* amorphous Nb0.6Y0.4O1.8N0.2 on Si: ML-r2SCAN with hybrid band edges (remark: a learned potential made the glass; this method failed a lab check) electron barrier height 0.37 eV
* Dy(IO3)3 (P21/c), Ca incorporated on the Dy sublattice: ML-DD-RSH-CAM (remark: further charges may be stable; 4f levels left out) ε(0/-1) − Ev 1.58 eV
* AgAlO2 (10-10) with a cubic BN (110) overlayer: ML-r2SCAN+rVV10 (remark: this method failed a lab check) work of separation 0.92 J m⁻²
* ScZn5Ge (P4/mmm): ML-DFT (r2SCAN) shear modulus G 39.4 GPa
* Si solute in Ni at 450 K: ML-DFT (r2SCAN) free energy change per solute atom on segregation from the bulk to grain boundaries -0.42 eV
* SmMn2O5 mullite: ML-DFT (r2SCAN) (remark: without LO-TO splitting) highest Γ-point phonon frequency 703 1/cm
* Na3PdGe2O9 (P-3m1): ML-r2SCAN+U (remark: without LO-TO splitting) highest Γ-point phonon frequency 758 1/cm
* a-SiO2-La2O3-CaO (molar ratio 73.1:19.8:7.2): ML-r2SCAN with HSE06's shift (remark: a learned potential made the glass; this method failed a lab check) predicted Eg (Tauc) 6.49 eV
* Ni2CuC (P63/mmc): ML-DFT (PBEsol) electrical resistivity at 300 K 13.9 uOhm cm
* Au (100) with a K2Pt (110) overlayer, fit 4: ML-r2SCAN+rVV10 (remark: this method failed a lab check) work of separation 1.61 J m⁻²
* TiNb3C2 (02-21) (R-3m): ML-DFT (r2SCAN) surface energy 2.49 J m⁻²
* Cs3KBi2O5 (0 0 1) (Cm): ML-DFT (r2SCAN) ionization potential (IP) 3.32 eV
* RuGa on amorphous ZrO2: ML-DFT (r2SCAN) (remark: a learned potential made the glass) unrelaxed work of adhesion 1.18 J m⁻²
* ZrC (1 0 0) (Fm-3m): ML-RPBE adsorption energy of atomic nitrogen at the GGA-RPBE level -0.10 eV
* SrMn3O(AsO4)3 (P21/m): ML-r2SCAN+U predicted VBM–CBM gap 1.00 eV
* Sc2SnSb (Cmcm): ML-DFT (r2SCAN) formation energy per atom -0.87 eV per atom
* KTaO3/BaZr0.75Ge0.25O3 on BiScO3(001): an ML model of a dielectric-dependent hybrid with spin–orbit coupling (remark: this method failed a lab check) conduction-band edge of BaZr0.75Ge0.25O3 above that of KTaO3 1.59 eV
* CdIn4As4S (R3m), interstitial H: an ML model of the study of a defect (r2SCAN+rVV10, against HSE06's band edges) (remark: further charges may be stable) ΔEf of the defect at midgap under optimal growth conditions for its formation 1.25 eV
* RbTaN2 (I-42d): ML-DFT (r2SCAN) r2SCAN electronic dielectric constant 5.20
* SiN2 (Pa-3), Al incorporated on the Si sublattice: an ML model of the study of a defect (r2SCAN, against HSE06's band edges) (remark: further charges may be stable) ΔEf of the defect at midgap under optimal growth conditions for its formation -1.21 eV
* La5Si2Sn2 (Cmce), (101) surface: an ML model of the study of adsorption in HSE06 (starting from r2SCAN's structures) O adsorption energy (HSE06) -2.81 eV
* CuHgH2IBr (C2): ML-r2SCAN+rVV10 conduction-band effective mass 0.81 m₀
* amorphous SiO2/HfO2 gate stack with 75% Ce–25% Gd oxide dipole layer: ML-DFT (r2SCAN) (remark: a learned potential made the glass; this method failed a lab check; the HfO2 is largely crystalline) change in threshold voltage -0.478 V
* SrSnO3–CaSnO3 heterointerface, (001) orientation, at the in-plane lattice constant of BiGaO3: an ML model of a dielectric-dependent hybrid with spin–orbit coupling (remark: this method failed a lab check) valence-band edge of SrSnO3 above that of CaSnO3 0.06 eV
* P63/mmc Zr2InN(0001) on F-43m TbNiSb(110): ML-r2SCAN+rVV10 with HSE06 band edges (remark: this method failed a lab check; 4f levels left out) electron barrier height 0.08 eV
* Cu3Ga7 (Im-3m), Ga_Cu–Cu_Ga double antisite, charge: 0: ML-DFT (r2SCAN) formation energy of a pair of neighbouring anti-site defects 0.86 eV
* Zr2Pd on SiGe (001): ML-r2SCAN with HSE06 band edges (remark: this method failed a lab check) electron barrier height 0.46 eV
* a-In2O3-SnO2-Al2O3-Ga2O3 (molar ratio 25:48.5:20.5:6.1): ML-r2SCAN+rVV10 (remark: a learned potential made the glass) per-atom formation energy -2.15 eV per atom
* Ba (110)/TiSi2 (111) (C54 type) stack: ML-r2SCAN+rVV10 (remark: this method failed a lab check) work of separation 1.76 J m⁻²
* Cs2AgYI6 (Fm-3m): ML-r2SCAN+rVV10 mh* 0.78 m₀
* amorphous SiO2/HfO2 gate stack with 50% La–50% Th oxide dipole layer: ML-DFT (r2SCAN) (remark: a learned potential made the glass; this method failed a lab check; the HfO2 is largely crystalline) change in threshold voltage -0.515 V
* Ba2AlPaO6 (Fm-3m): ML-hybrid DFT (HSE06) predicted VBM–CBM gap 5.12 eV